Machine-learning estimates for known or invented materials.

1. TiC (Fm-3m), (110) surface: ML-r²SCAN work function φ 4.10 eV
2. Mn3AlN4 (P-43m, no. 215), (211)-oriented surface: ML-PBEsol work function φ 4.49 eV